PtCrSnO6 (space group P42nm) was studied in ML-r2SCAN meta-GGA, where its shear modulus equals 95 GPa.